Estimated by a model fitted to DFT

Within estimated r2SCAN+rVV10, a tetragonal CaO₂(001)/orthorhombic Na₂PtO₂(001) junction is found to have a separation work of 0.88 J m-2.
Within estimated r2SCAN+rVV10, Pm-3m RuAl(110) on P-43m Cu3TaTe4(110) (remark: this method failed a lab check: work of separation) is found to have a separation work of 1.26 J m-2.
Within estimated r2SCAN+rVV10, C2/m Lu2Si2O7(010) on R-3m AgScO2(01-12) is found to have a separation work of 1.54 J m-2.
Within estimated r2SCAN+rVV10, a cubic ZrN(100)/fcc Ni(100) junction is found to have a separation work of 2.96 J m-2.
a cubic AuZn(110)/cubic SrS(100) junction was studied in estimated r2SCAN+rVV10 (remark: this method failed a lab check: work of separation), where its separation work equals 0.75 J m-2.
Pm-3m Ti3InN(100) on Pnma GaO2H(100) was studied in estimated r2SCAN+rVV10 (remark: this method failed a lab check: work of separation), where its separation work equals 1.53 J m-2.
Be(0001) on RuB2(210) (ruthenium diboride structure) was studied in estimated r2SCAN+rVV10 (remark: this method has passed no lab check, and failed one on pairs that react), where its ideal work of separation (W_sep) equals 3.45 J m-2.
Within estimated r2SCAN+rVV10, I4/m Zr5Te4(100) on P213 RhSi(110) is found to have a separation work of 1.13 J m-2.
Within estimated r2SCAN+rVV10, a trigonal La₂O₂Se(01-11)/hexagonal PbI₂(0001) junction is found to have a separation work of 0.23 J m-2.
a B20 PdGa(110)/hexagonal TaB₂(10-11) junction was studied in estimated r2SCAN+rVV10, where its separation work equals 2.39 J m-2.
P-62m TaN(10-10) on I4/mcm Nb5Ge3(110) was studied in estimated r2SCAN+rVV10, where its separation work equals 4.15 J m-2.
P6/mmm LaZn5(10-10) on Fm-3m GdSb(100) was studied in estimated r2SCAN+rVV10, where its separation work equals 1.63 J m-2.
Within estimated r2SCAN+rVV10, P63/mcm Y5Ge3(0001) on P-3m1 Sb2Te(0001) is found to have a separation work of 2.24 J m-2.
Within estimated r2SCAN+rVV10, Ir(001) on Sr-ended SrMoO3(001) (cubic perovskite structure) (remark: this method has passed no lab check, and failed one on pairs that react) is found to have an ideal work of separation (W_sep) of 1.83 J m-2.
Within estimated r2SCAN+rVV10, an orthorhombic Nb₂C(100)/tetragonal ZrSiSe(001) junction is found to have a separation work of 1.92 J m-2.
a TiSi₂(010) [Cmcm]/orthorhombic YGe(111) junction was studied in estimated r2SCAN+rVV10, where its separation work equals 2.54 J m-2.